Machine-learning estimates, not calculations

When the nearest-neighbour pair of Zr at a site normally held by Ga and one Be atom in place of a host Ga atom in CuAu-I ordered InGaAs2 [P-4m2] (an ordered alloy) is calculated with estimated HSE06, the energy lowering upon pairing, Be_Ga(-1) + Zr_Ga(+1) → Be_Ga–Zr_Ga(0) is 0.3 eV. We ran estimated r2SCAN on the -2 state of diffusing S interstitials in zinc-blende ZnTe and found that its migration barrier is 1.24 eV.